Estimates for ideal, clean interfaces

When P4/nmm SrTiN2(001) on Fm-3m Na2S(111) is calculated with ML-predicted r2SCAN+rVV10, the work of separation is 0.7 J/m².

We ran ML-predicted r2SCAN+rVV10 on P4/n SrBr2(100) on R-3m Ba2NF(0001) and found that its work of separation is 0.8 J/m².

We ran ML-predicted r2SCAN+rVV10 on a film of TiAlN2(001) [rock salt (100)] on SnF3(100) (remark: this method failed a lab check: work of separation) and found that its work of separation is 1.9 J/m².

We ran ML-predicted r2SCAN+rVV10 on a film of NbC(100) on TiTc(110) and found that its work of separation is 3.9 J/m².

When a film of HgF2(110) on LaGaO3(100) is calculated with ML-predicted r2SCAN+rVV10, the work of separation is 2 J/m².

We ran ML-predicted r2SCAN+rVV10 on a film of Bi(0001) on TiC(100) and found that its work of separation is 0.6 J/m².

When a film of TaN(10-10) (P-6m2) on Cu2ZnSnS4(100) is calculated with ML-predicted r2SCAN+rVV10 (remark: this method failed a lab check: work of separation), the work of separation is 0.6 J/m².

When a film of cubic HfO2(111) on B6P(10-11) is calculated with ML-predicted r2SCAN+rVV10, the work of separation is 2 J/m².